Surrogate-model predictions

formula & functional & remark & work of separation (WoS) [J m⁻²] \\
\hline
Ag2F(10-10)/Au(100) interface & ML-predicted r²SCAN+rVV10 & - & 1.79 \\
Fm-3m Al(111) on Cmc21 MoP2(111) & ML-predicted r²SCAN+rVV10 & - & 2.1 \\
Zr2Se(100)/TbHg(110) interface & ML-predicted r²SCAN+rVV10 & - & 1.84 \\
InS(101)/Li2PdO2(001) interface & ML-predicted r²SCAN+rVV10 & - & 0.54 \\
Ti6Ge5(010)/LaPt2(100) interface & ML-predicted r²SCAN+rVV10 & - & 2.83 \\
Pm-3m YPd3(111) on Pnma Ni3B(010) & ML-predicted r²SCAN+rVV10 & - & 3.76 \\
CaGa2As2(10-14)/CsN3(112) interface & ML-predicted r²SCAN+rVV10 & - & 0.53 \\
CoSi(110)/DyH2(110) interface & ML-predicted r²SCAN+rVV10 & - & 1.97 \\
Hf3Al3C5(0001)/Ba3P2O8(0001) interface & ML-predicted r²SCAN+rVV10 & this method failed a lab check: work of separation & 0.45 \\
P63/mmc PtSn(10-11) on P4/mmm MnIr(110) & ML-predicted r²SCAN+rVV10 & - & 3.36 \\
LaH2(110)/ThNi2(0001) interface & ML-predicted r²SCAN+rVV10 & - & 2.38 \\
Co2B(110)/TaB2(0001) interface & ML-predicted r²SCAN+rVV10 & - & 5.38 \\
Ti3Al(0001)/Be(0001) interface & ML-predicted r²SCAN+rVV10 & - & 3.79 \\
CuCl(111)A/Ag2BaS2(0001) interface & ML-predicted r²SCAN+rVV10 & - & 0.39 \\
Sb(0001)/V2AlC(0001) interface & ML-predicted r²SCAN+rVV10 & - & 2.06 \\
LaS(100)/AgGaS2(101) interface & ML-predicted r²SCAN+rVV10 & this method failed a lab check: work of separation & 1.52 \\
YAg(100)/HoTl(100) interface & ML-predicted r²SCAN+rVV10 & - & 2.8 \\
ZrN(100)/Zr3Te(100) interface & ML-predicted r²SCAN+rVV10 & - & 2.16 \\
Bi2O2Se(101)/KO(110) interface & ML-predicted r²SCAN+rVV10 & - & 0.72 \\
LaMg3(110)/In(101) interface & ML-predicted r²SCAN+rVV10 & - & 1.68 \\
HoTl(110)/WTe2(001) interface & ML-predicted r²SCAN+rVV10 & - & 0.94 \\
NbC(100)/triclinic HfZrO4(110) [baddeleyite (110)] interface & ML-predicted r²SCAN+rVV10 & this method failed a lab check: work of separation & 1.21 \\
Hf3AlN(001)/NiSi(111) interface & ML-predicted r²SCAN+rVV10 & - & 4.64 \\
PtSb(10-11)/CuGaSe2(110) interface & ML-predicted r²SCAN+rVV10 & this method failed a lab check: work of separation & 1.1 \\